Surrogate-model predictions

compound, method, remark, result
Fm-3m Na2Te(110) on Pnma BaI2(100), ML-estimated r²SCAN+rVV10, -, interface separation energy 0.3 J m-2
P63/mcm Hf5Al3N(10-10) on R3c BiFeO3(11-20), ML-estimated r²SCAN+rVV10, this method failed a lab check: work of separation, interface separation energy 3.7 J m-2
Pbcn Mo2C(010) on P4/nmm HfSiS(001), ML-estimated r²SCAN+rVV10, -, interface separation energy 1.8 J m-2
Pm-3m SrTl(100) on R3m ZrCl2(0001), ML-estimated r²SCAN+rVV10, this method failed a lab check: work of separation, interface separation energy 0.5 J m-2
molybdenum phosphide (0001) grown on HfRu(100), ML-estimated r²SCAN+rVV10, -, interface separation energy 5 J m-2
sodium(110)/niobium nitride (001) (rock salt structure), ML-estimated r²SCAN+rVV10, "this method has passed no lab check, and failed one on pairs that react", work of interfacial separation per unit area 0.8 J m-2
hexagonal boron nitride (0001) grown on dicalcium silicate (110), ML-estimated r²SCAN+rVV10, -, interface separation energy 0.3 J m-2
Cu6Sn5(100) grown on cobalt aluminide (110), ML-estimated r²SCAN+rVV10, -, interface separation energy 2.5 J m-2
Pt3Si(10-1) grown on molybdenum phosphide (0001), ML-estimated r²SCAN+rVV10, -, interface separation energy 4.4 J m-2
LiPd(0001) grown on calcium pyrotantalate (110), ML-estimated r²SCAN+rVV10, this method failed a lab check: work of separation, interface separation energy 0.9 J m-2
pentavanadium trisilicide (110) grown on Zr2Ni(110), ML-estimated r²SCAN+rVV10, -, interface separation energy 4.1 J m-2
iron disulfide (100) grown on InGaP2(100) [zincblende (110)], ML-estimated r²SCAN+rVV10, -, interface separation energy 1.1 J m-2